At the ML model of the study of adsorption in HSE06 (starting from r²SCAN's structures) level, the (111) surface plane of molybdenum rhenium silicide (Mo5ReSi12) in No. 10 shows a H adsorption energy (HSE06) of -0.53 eV.
According to ML-RPBE, the (010) surface plane of hafnium titanium nitride (Hf2TiN2) in No. 12 has an energy of adsorption of CO (GGA-RPBE) of -2.83 eV.
At the ML-r²SCAN level, the (021) surface plane of AuPd6CuMg2Li2 in No. 35 shows a r2SCAN-calculated adsorption energy E_ads for NH3 of -0.92 eV.
According to ML-r²SCAN, the (100) surface of AuGaSiO5 in P21/m has a r2SCAN-calculated adsorption energy E_ads for OH of 2.10 eV.
At the ML-r²SCAN level, the (0001) surface plane of intermetallic Au4PdSr in No. 156 shows a r2SCAN-calculated adsorption energy E_ads for OH of -0.26 eV.
According to an ML model of the study of adsorption in HSE06+D4 (starting from r²SCAN's structures), the (010) surface of NH4AlGeO4 in P21/c has an E_ads(F) from HSE06+D4 of 1.57 eV.
At the ML-RPBE level, the (100) surface plane of intermetallic Hf3Ni6Al2 in No. 215 shows an energy of oxygen adsorption with the revised Perdew–Burke–Ernzerhof (RPBE) functional of -2.26 eV.
According to ML-RPBE, the (11-20) surface plane of intermetallic Gd2Zn in No. 194 has an energy of adsorption of CH3 (GGA-RPBE) of 0.18 eV.
At the ML-RPBE level, the (110) surface of Tl4Nb4O13 in F-43m shows an energy of adsorption of CO (GGA-RPBE) of -0.60 eV.
According to ML-BEEF-vdW, on RPBE's structures, the (12-32) surface plane of silver palladium oxide (Ag2PdO3) in No. 155 has a BEEF-vdW oxygen adsorption energy E_ads of 2.24 eV.
At the ML model of the study of adsorption in HSE06 (starting from r²SCAN's structures) level, the (0001) surface plane of lithium lanthanum arsenide (Li3LaAs2) in No. 186 shows a H adsorption energy (HSE06) of 0.68 eV.
According to an ML model of the study of adsorption in HSE06 (starting from r²SCAN's structures), the (201) surface of SnTeO4 in Cmcm has a HSE06 adsorption energy of CO of -0.33 eV.